Surrogate-model predictions

With surrogate r²SCAN+rVV10, we obtain for P4/mmm CuAu(101) on I41/amd HfSiO4(110) (remark: this method failed a lab check: work of separation) a work of separation (WoS) of 0.91 J/m2.
Calculations on bct In(001) on cubic V$_3$Ge(100) with surrogate r²SCAN+rVV10 yield a work of separation (WoS) of 2.41 J/m2.
With surrogate r²SCAN+rVV10, we obtain for P63/mmc Sr(0001) on F-43m ZnS(111)A (remark: this method failed a lab check: work of separation) a work of separation (WoS) of 1.33 J/m2.
Calculations on tetragonal SrO$_2$(001) on monoclinic Ag$_2$ZnSiO$_4$(010) with surrogate r²SCAN+rVV10 yield a work of separation (WoS) of 0.74 J/m2.
Calculations on tetragonal Ba$_2$Nb$_5$O$_9$(001) on cubic SrF$_2$(110) with surrogate r²SCAN+rVV10 (remark: this method failed a lab check: work of separation) yield a work of separation (WoS) of 0.93 J/m2.
Calculations on a film of Cu(001) on TaN-terminated ε-Fe2N-type Ta$_2$N(11−21) with surrogate r²SCAN+rVV10 (remark: this method has passed no lab check, and failed one on pairs that react) yield an interfacial cleavage energy of 3.36 J/m2.
Calculations on cubic SrPd$_2$(110) on tetragonal TiAl(101) with surrogate r²SCAN+rVV10 yield a work of separation (WoS) of 2.92 J/m2.
Calculations on hexagonal Ta$_5$N$_6$(0001) on orthorhombic OsP$_2$(010) with surrogate r²SCAN+rVV10 (remark: this method failed a lab check: work of separation) yield a work of separation (WoS) of 2.91 J/m2.
Calculations on a film of CuAu(101) on tungsten carbide-type MoC(10−11) with surrogate r²SCAN+rVV10 (remark: this method has passed no lab check, and failed one on pairs that react) yield an interfacial cleavage energy of 2.84 J/m2.
With surrogate r²SCAN+rVV10, we obtain for cubic CsCl(110) on cubic CuI(110) a work of separation (WoS) of 0.28 J/m2.
Calculations on cubic SrTiO$_3$(100) on cubic CaTe(100) with surrogate r²SCAN+rVV10 yield a work of separation (WoS) of 0.72 J/m2.
With surrogate r²SCAN+rVV10, we obtain for rock-salt ThGe(100) on orthorhombic FeB(110) a work of separation (WoS) of 2.66 J/m2.